# ML estimates for possibly hypothetical materials

Compound	Symmetry	Case	Functional	Remark	Charge-state transition level (0/−1) referenced to the VBM [eV]
LaCu2Hg2F17	I-42d	interstitial F	ML-DD-RSH-CAM	further charges may be stable	3.60
orthorhombic Ba₃In₂P₄	Pnnm	native phosphorus interstitial (Pᵢ)	ML-DFT-HSE06	further charges may be stable	0.73
tetragonal Ag₂GaAlTe₄	I4̄	nitrogen atom occupying a tellurium lattice site (N_Te)	ML-DFT-HSE06	further charges may be stable	0.03
tetragonal Be₂GeSiAs₄	I4̄	copper atom occupying a beryllium lattice site (Cu_Be)	ML-r2SCAN with HSE06 band edges	further charges may be stable	0.14
Ag2Ga2Te3S	C2	Cr on Ga's site	ML-DFT-HSE06	further charges may be stable	0.63
monoclinic zinc oxysulfate	P2₁/m	nitrogen atom occupying an oxygen lattice site (N_O)	ML-DD-RSH-CAM	further charges may be stable	3.59
orthorhombic ZrBrCl₂	Amm2	interstitial hydrogen (Hᵢ)	ML-DFT-HSE06	further charges may be stable	0.80
orthorhombic Ba₂Ag₈Se₇	Pmn2₁	silver vacancy (V_Ag)	ML-DD-RSH-CAM	further charges may be stable	0.00
tetragonal La₂Li₂O₂TeSe	P4mm	selenium vacancy (V_Se)	ML-r2SCAN with HSE06 band edges	further charges may be stable	2.97
monoclinic Cu(C₄H₄N₂)(SCN)	P2₁	silicon atom occupying a nitrogen lattice site (Si_N)	ML-DD-RSH-CAM	further charges may be stable	1.73
rhombohedral Li₆SrPb₂O₆	R3̄	antimony atom occupying a strontium lattice site (Sb_Sr)	ML-DFT-HSE06	further charges may be stable	2.85
tetragonal Ag₂MgSnO₄	I4̄	arsenic atom occupying an oxygen lattice site (As_O)	ML-DFT-HSE06	further charges may be stable	1.59